Neural-network predictions for known or invented materials.

La2Th2Mn3Te4Se4 [P2/m], La and Se on each other's sites, charge: 0 by ML-r²SCAN+rVV10 → energy cost of swapping two nearby atoms 4.33 eV